Estimates, from a fitted model

ML-estimated thermal conductivity [W/(m K)]:
VZnS₃ is 1.62
Nd₃TmBi₅ is 10.0
Fe₁.₉₇Ni₀.₀₃SiO₄ is 2.94
CdTeSb₀.₀₀₉₇Bi₀.₀₀₀₃ is 4.07
AlGe₂HO₆ is 5.4
BaLa₂P₃H₃S₁₂ is 1.01
LaGd3S6 is 1.29
CdH₂ is 3.70
RbAg₅Te₃ is 0.193
Li₂Eu₃Bi₆ is 7.6
CsTaTe₃ is 0.52
Mg₂Ge₀.₂₁Si₀.₇₉ is 4.09
BSF is 5.6
YMgSnF₉ is 2.75
Pr2Yb2Lu2Si6S21 is 1.31
CsGe₃Bi₃SeO₁₀ is 1.01
LiClO3 (P63) is 1.70
KIn₀.₀₅Al₀.₉₅Se₂ is 1.15
ZnGaAlS4 is 3.33
Lu₃Ga₅O₁₂ is 7.4
AgTl₂H₀.₆I₂.₄ is 0.286
RbScAl4Zn2S10 is 1.37
NaY₀.₉Yb₀.₁F₄ is 4.06
Cs₂GeSe₃ is 0.62